Estimates for ideal, clean interfaces

At the surrogate r2SCAN+rVV10 level, Y2BiO2(001) deposited on KZnF3(100) (remark: this method failed a lab check: work of separation) shows an ideal work of separation (W_sep) of 1.63 J/m^2.
At the surrogate r2SCAN+rVV10 level, ScSb(100) deposited on Ge4As2Te7(0001) (remark: this method failed a lab check: work of separation) shows an ideal work of separation (W_sep) of 0.39 J/m^2.
According to surrogate r2SCAN+rVV10, Pnma TiB(001) on P63/mmc Pt2B(0001) has an ideal work of separation (W_sep) of 4.29 J/m^2.
According to surrogate r2SCAN+rVV10, CuInSe2(101) deposited on LaOF(101) has an ideal work of separation (W_sep) of 0.46 J/m^2.
At the surrogate r2SCAN+rVV10 level, I4/mmm Pt2Si(100) on Pm-3m CsPbCl3(100) (remark: this method failed a lab check: work of separation) shows an ideal work of separation (W_sep) of 0.67 J/m^2.
According to surrogate r2SCAN+rVV10, BaAu2O4(112) deposited on Rb2ZnCl4(001) has an ideal work of separation (W_sep) of 0.7 J/m^2.
According to surrogate r2SCAN+rVV10, P63/mmc ScAl3C3(0001) on Fm-3m Ba2MgWO6(111) has an ideal work of separation (W_sep) of 2.66 J/m^2.
At the surrogate r2SCAN+rVV10 level, Fd-3m LaMg2(110) on I4/mmm Th2N2Te(103) (remark: this method failed a lab check: work of separation) shows an ideal work of separation (W_sep) of 1.24 J/m^2.
According to surrogate r2SCAN+rVV10, LiZnN(110) deposited on rhombohedral Ga2O3(0001) has an ideal work of separation (W_sep) of 1.87 J/m^2.
According to surrogate r2SCAN+rVV10, P6/mmm YSi2(10-10) on Fm-3m LaH2(110) has an ideal work of separation (W_sep) of 1.38 J/m^2.
At the surrogate r2SCAN+rVV10 level, Hf(0001) deposited on FeCo(110) shows an ideal work of separation (W_sep) of 4.75 J/m^2.
According to surrogate r2SCAN+rVV10, Li2PdO2(001) deposited on Cu2GeS3(010) has an ideal work of separation (W_sep) of 0.63 J/m^2.